Machine-learning estimates, not calculations

Crystal  Theory  Remark  Ideal work of separation [J/m^2]
P63/mmc Cr2AlC(0001) on I-42m Zr3GeO8(101)  ML-r2SCAN+rVV10  this method failed a lab check: work of separation  2.55
Ir(110) covered by Ta2Se(001)  ML-r2SCAN+rVV10  -  1.73
Pm-3m YZn(100) on Fm-3m LaTe(100)  ML-r2SCAN+rVV10  -  1.29
V2AlC(0001) covered by Mo5Ge3(110)  ML-r2SCAN+rVV10  -  4.83
In2Ge2O7(111) covered by Co2Si(100)  ML-r2SCAN+rVV10  this method failed a lab check: work of separation  2.32
I4/mmm In(110) on I-42m V3S(100)  ML-r2SCAN+rVV10  -  2.23
NiSb(10-11) covered by Ti(0001)  ML-r2SCAN+rVV10  -  3.67
BaAl2O4(0001) covered by Ta2N(0001)  ML-r2SCAN+rVV10  this method failed a lab check: work of separation  2.73
film of Nb(110) on ScN(001)  ML-r2SCAN+rVV10  this method failed its lab check  2.14
NdPt2(111) covered by Ta2N(11-2-1)  ML-r2SCAN+rVV10  -  3.39
Fm-3m NdS(100) on F-43m HfPdSn(100)  ML-r2SCAN+rVV10  this method failed a lab check: work of separation  1.44
CaPtO3(010) covered by cubic TaN(100)  ML-r2SCAN+rVV10  this method failed a lab check: work of separation  2.14
HfMo2(100) covered by ZrIr3(100)  ML-r2SCAN+rVV10  -  6.12
CrB4(001) covered by hexagonal Co(10-11)  ML-r2SCAN+rVV10  -  4.67
Pm-3m Ti3AlC(100) on Fd-3m Si(100)  ML-r2SCAN+rVV10  this method failed a lab check: work of separation  2.73
R-3c Al2O3(01-12) on R-3 ZnPtF6(12-32)  ML-r2SCAN+rVV10  -  1.54
Pm-3m MgAg(100) on Pmmn Ag3Sn(001)  ML-r2SCAN+rVV10  -  1.68
PbSe(110) covered by PtGe2(010)  ML-r2SCAN+rVV10  this method failed a lab check: work of separation  0.88
BaAgP(10-10) covered by B4C(010)  ML-r2SCAN+rVV10  -  1.62
Pmmn TaNi3(010) on R-3m RbTbSe2(0001)  ML-r2SCAN+rVV10  this method failed a lab check: work of separation  0.61
Zr(10-11) covered by TmIn3(110)  ML-r2SCAN+rVV10  -  2.8
SrN2O6(110) covered by GeSe(001)  ML-r2SCAN+rVV10  -  0.19
Bi2SiO5(100) covered by Rh(110)  ML-r2SCAN+rVV10  this method failed a lab check: work of separation  2.17
tetragonal BaTiO3(100) covered by K2PtS2(011)  ML-r2SCAN+rVV10  -  0.61